| formula | symmetry | functional | rigidity modulus [GPa] |
|---|---|---|---|
| Zr3Mg3In2 | Pm | ML-DFT (r2SCAN) | 38.8 |